Estimated by a model fitted to DFT

| formula | space group | case | method | result |
|---|---|---|---|---|
| hafnium oxide | Pca21 | zirconium replacing hafnium next to iodine replacing oxygen | ML-DFT-HSE06 | binding energy of the complex ((I_{O}-Zr_{Hf}) (q = -1) formed from I_{O} (q = -1) + Zr_{Hf} (q = 0), positive means attraction) 0.3 eV |
| zinc-blende GaAs | F-43m | Be on Ga's site next to P on Ga's site | ML-DFT-HSE06 | binding energy of the complex ((Be_{Ga}-P_{Ga}) (q = -1) formed from Be_{Ga} (q = -1) + P_{Ga} (q = 0), positive means attraction) 0.1 eV |